Machine-learning estimates for possibly hypothetical materials (not first-principles results).

At the ML-r2SCAN with HSE06 band edges level, Nb3Pb deposited on InP(001) (remark: this method failed a lab check) shows an electron barrier of 0.36 eV.

According to ML-r2SCAN with HSE06 band edges, NiP on SiGe(001) (remark: this method failed a lab check) has an electron barrier of 0.72 eV.

According to ML-r2SCAN with HSE06 band edges, NiB on InGaAs2(110) (remark: this method failed a lab check) has an electron barrier of -0.14 eV.

According to ML-r2SCAN with HSE06 band edges, PdSb deposited on α-Ga2O3(0001) (remark: this method failed a lab check) has an electron barrier of 1.93 eV.

According to ML-r2SCAN with HSE06 band edges, Ti3Rh5 on InGaAs2(001) (remark: this method failed a lab check) has an electron barrier of -0.04 eV.

According to ML-r2SCAN with HSE06 band edges, YGa on GaP(110) (remark: this method failed a lab check) has an electron barrier of 1.07 eV.

According to ML-r2SCAN with HSE06 band edges, PtIn2 deposited on AlN(10-10) (remark: this method failed a lab check) has an electron barrier of 3.14 eV.

According to ML-r2SCAN with HSE06 band edges, ScRh3 on Ge(110) (remark: this method failed a lab check) has an electron barrier of 0.56 eV.

According to ML-r2SCAN with HSE06 band edges, Ru2B3 deposited on O-terminated diamond(111) (remark: this method failed a lab check) has an electron barrier of 3.39 eV.

According to ML-r2SCAN with HSE06 band edges, VNi3 on F-terminated diamond(111) (remark: this method failed a lab check) has an electron barrier of 0.76 eV.

According to ML-r2SCAN with HSE06 band edges, Pt deposited on CdS(0001) (remark: this method failed a lab check) has an electron barrier of 0.53 eV.

At the ML-r2SCAN with HSE06 band edges level, TiSb2 on InAs(001) (remark: this method failed a lab check) shows an electron barrier of -0.44 eV.

According to ML-r2SCAN with HSE06 band edges, RuGa deposited on O-terminated diamond(001) (remark: this method failed a lab check) has an electron barrier of 3.55 eV.

At the ML-r2SCAN with HSE06 band edges level, Y5Ge3 deposited on β-Ga2O3(-201) (remark: this method failed a lab check) shows an electron barrier of -0.24 eV.

At the ML-r2SCAN with HSE06 band edges level, PtSn2 deposited on N-terminated diamond(001) (remark: this method failed a lab check) shows an electron barrier of 3.29 eV.

At the ML-r2SCAN with HSE06 band edges level, TiZn2 deposited on SiGe(110) (remark: this method failed a lab check) shows an electron barrier of 0.55 eV.

According to ML-r2SCAN with HSE06 band edges, W5Si3 deposited on Ga2AsP(001) (remark: this method failed a lab check) has an electron barrier of 1.08 eV.

According to ML-r2SCAN with HSE06 band edges, ZrIr2 deposited on β-Ga2O3(001) (remark: this method failed a lab check) has an electron barrier of 0.09 eV.

According to ML-r2SCAN with HSE06 band edges, Ti2Ga on 6H-SiC(000-1) (remark: this method failed a lab check) has an electron barrier of 0.66 eV.

At the ML-r2SCAN with HSE06 band edges level, HfGa3 on Si(001), with segregated Ga (remark: this method failed a lab check) shows an electron barrier of 0.39 eV.

According to ML-r2SCAN with HSE06 band edges, TiH2 deposited on ZnO(10-10) (remark: this method failed a lab check) has an electron barrier of -0.16 eV.

At the ML-r2SCAN with HSE06 band edges level, Ni3Si deposited on SiGe(001) (remark: this method failed a lab check) shows an electron barrier of 0.70 eV.

According to ML-r2SCAN with HSE06 band edges, Nb3In on Si(001) (remark: this method failed a lab check) has an electron barrier of 0.32 eV.

At the ML-r2SCAN with HSE06 band edges level, VSn2 deposited on ZnO(0001) (remark: this method failed a lab check) shows an electron barrier of -0.57 eV.